# Surrogate-model predictions for real and hypothetical materials

Within ML-r²SCAN, cubic iron disulphide (FeS<sub>2</sub>) (No. 205) is found to have an isotopically pure average lattice thermal conductivity at 300 K (r2SCAN, BTE) of 44 W m⁻¹ K⁻¹.
rhombohedral RbNiAsO<sub>4</sub> (No. 148) (300 K) was studied in ML-r²SCAN+U, where its isotopically pure lattice thermal conductivity equals 4.2 W m⁻¹ K⁻¹.
Within ML-r²SCAN+U, monoclinic NiCaFeF<sub>7</sub> (No. 13) (300 K) is found to have an isotopically pure lattice thermal conductivity of 2.34 W m⁻¹ K⁻¹.
Within ML-r²SCAN+rVV10, Mg3CdTe4 (P-4m2) (at 300 K) is found to have an isotopically pure lattice thermal conductivity of 6.2 W m⁻¹ K⁻¹.